Surrogate-model predictions

Crystal & Symmetry & System & Functional & Result \\
\hline
monoclinic zirconium(IV) oxide & - & Hf–Be defect pair (Hf$_\text{Zr}$–Be$_\text{i}$) & ML-hybrid DFT (HSE06) & binding energy for (Hf$_\text{Zr}$-Be$_\text{i}$)$^{••}$ from Hf$_\text{Zr}^{×}$ + Be$_\text{i}^{••}$ (> 0 is attractive) 0.04 eV \\
indium gallium zinc oxide & No. 10 & S–Co defect pair (S$_\text{O}$–Co$_\text{i}$), ordered alloy phase & estimated hybrid DFT (HSE06) & binding energy for p-type limit, E$_F$ = E$_v$ (> 0 is attractive) -2.25 eV \\
α-quartz silicon(IV) oxide & No. 154 & Nb–Se defect pair (Nb$_\text{Si}$–Se$_\text{O}$) & surrogate hybrid DFT (HSE06) & binding energy for (Nb$_\text{Si}$-Se$_\text{O}$)′ from Nb$_\text{Si}$′ + Se$_\text{O}^{×}$ (> 0 is attractive) 1.12 eV \\
beta-Ga2O3 & C2/m & Hf on Ga's site next to I on O's site & estimated hybrid DFT (HSE06) & binding energy for Fermi level at the host's own trapped hole's level (> 0 is attractive) -1.1 eV \\